Neural-network predictions for materials that may not exist (not calculations).

Calculations on BiAlGa4S8 in P21 (at 300 K) with ML-DFT (r2SCAN) yield a lattice thermal conductivity of 1.77 W/(m K).

With ML-r2SCAN+U, we obtain for Ge1 Ni1 O3 in P-42m (absolute temperature 300 K) a lattice thermal conductivity of 27.1 W/(m K).